Estimated by a model fitted to DFT

wurtzite AlN, La on the Al sublattice and a single Ca atom replacing Al on neighbouring sites by ML-estimated HSE06 (remark: shallow levels aren't counted) => ε(0/-1) above the valence band maximum 1.26 eV
silicon, complex of Pd at a Si site and Pt at a Si site by estimated HSE06 (remark: shallow levels aren't counted) => ε(0/-1) − E_V 0.83 eV
zincite (ZnO), single Ge atom replacing Zn and Ag at a site normally held by Zn side by side by estimated HSE06 => pair binding energy at total charge +2 0.35 eV
monoclinic HfO2 (P21/c), La substituting for Hf next to the Hf vacancy by ML-HSE06 => charge-conserving binding energy for La_Hf(-1) + v_Hf(0) → La_Hf–v_Hf(-1) 0.97 eV
zinc-blende GaAs, nearest-neighbor pair of an extra, interstitial fluorine atom and an arsenic vacancy by surrogate HSE06 => binding energy evaluated at the valence band's top 1.58 eV
rutile GeO2 (P42/mnm), nearest-neighbor pair of N on the O site and Fe replacing a Ge atom by surrogate HSE06 => binding energy with pair and constituents neutral 0.39 eV
c-In2O3, Mo on In's site next to Mo on In's site by surrogate HSE06 (remark: shallow levels aren't counted) => charge transition level (+5/+4) below the conduction band minimum 1.76 eV
ZrSiO4 (I41/amd), nearest-neighbour pair of W occupying one Zr site and the H_i defect by ML-estimated HSE06 => binding energy (positive if they attract) (W_Zr(+2) + H_i(+1) → W_Zr–H_i(+3)) -0.5 eV